| Compound | Symmetry | Method | Spin polarisation of current [%] |
|---|---|---|---|
| Sr2La3Zn4FeO15 | #160 | ML-r²SCAN+U | 89 |
| CrSn9Al2 | #123 | ML-r²SCAN | -1 |
| Si3Ir5Pt10 | #123 | ML-r²SCAN | 7 |
| CrIrPd5 | P4/mmm | ML-r²SCAN | 1 |
| MoIr12Ge3 | #123 | ML-r²SCAN | 12 |
| MnCo2Ge2 | #51 | ML-r²SCAN | 30 |
| TiNb3V6Pd18 | #166 | ML-r²SCAN | -8 |
| Zn2Ni4Ir3Pd4Rh3 | #123 | ML-r²SCAN | 6 |
| Mg5Mn6Zn | Cmmm | ML-r²SCAN | 38 |
| BaFeCo5Sn6 | #8 | ML-r²SCAN | 48 |
| Ni9PtSn2 | P4/mmm | ML-r²SCAN | 44 |
| La2V4W7N14 | #1 | ML-r²SCAN | -4 |
| Mn3Ga3Fe4Ni5Ge9 | R-3m | ML-r²SCAN | 32 |
| FeGeTe4 | C2/m | ML-r²SCAN+rVV10 | 24 |
| Ti4MnAlC2 | #187 | ML-r²SCAN | 6 |
| NbMnTiAl | F-43m | ML-r²SCAN | -31 |